Surrogate-model predictions

4H-SiC, Li_i interstitial beside a Li_i interstitial
functional: ML-HSE06
binding energy (attraction positive) for Li_i(+1) + Li_i(+1) → Li_i–Li_i(+2): -0.1 eV

monoclinic HfO2, P substituting for Hf beside substitutional Ba on the Hf sublattice
functional: ML-estimated HSE06
binding energy of the pair in charge state -1: 1.6 eV